Na9Hg3B11O24 (space group R3) | ML-r²SCAN | static k value: 7
CaO-La2O3-ZnO-HfO2 glass (molar ratio 40:17.6:28.2:14.1) | ML-r²SCAN (remark: a learned potential made the glass) | static relative permittivity ε_r: 19